Estimated by a model fitted to DFT

Q: What does ML-estimated HSE give for V_C-mediated Cd_C diffusion in 4H-SiC (neutral)?
A: The migration barrier is 5.12 eV.

Task: estimate the surrogate r²SCAN result for interstitial nitrogen (Nᵢ) diffusion in tetragonal SnO (-3 charge state).
Answer: migration barrier 1.23 eV

Task: estimate the ML-estimated HSE result for V_O-mediated Se_O diffusion in corundum Al₂O₃ (neutral).
Answer: migration barrier 4.87 eV

Task: estimate the surrogate HSE result for interstitial gallium (Gaᵢ) diffusion in rutile GeO₂ (+1 charge state).
Answer: migration barrier 0.65 eV

Task: estimate the ML-estimated r²SCAN result for Sc migration by the interstitial mechanism in ZrO2 (P21/c) (monoclinic, charge +3).
Answer: migration barrier 2.29 eV

Task: estimate the estimated r²SCAN result for interstitial cobalt (Coᵢ) diffusion in zincblende AlAs (+1 charge state).
Answer: migration barrier 0.61 eV

Q: What does ML-estimated r²SCAN give for V_Ga-mediated Cu_Ga diffusion in zincblende GaAs (-5 charge state)?
A: The migration barrier is 1.87 eV.

Task: estimate the estimated r²SCAN result for V_O-mediated S_O diffusion in garnet Al₅Y₃O₁₂ (neutral).
Answer: migration barrier 3.6 eV

Q: What does estimated HSE give for interstitial tantalum (Taᵢ) diffusion in β-Ga₂O₃ (+2 charge state)?
A: The migration barrier is 1.18 eV.

Task: estimate the ML-HSE result for B migration by the interstitial mechanism in InGaAs2 (P-4m2) (ordered zinc-blende, charge +3).
Answer: migration barrier 1.28 eV

Q: What does surrogate HSE give for interstitial iron (Feᵢ) diffusion in β-Si₃N₄ (+2 charge state)?
A: The migration barrier is 0.51 eV.

Q: What does ML-estimated r²SCAN give for V_Si-mediated Cd_Si diffusion in fluorite-type NiSi₂?
A: The migration barrier is 1.86 eV.

Q: What does surrogate r²SCAN give for Hf migration by the interstitial mechanism in CdTe (F-43m) (zinc-blende, charge +1)?
A: The migration barrier is 1.26 eV.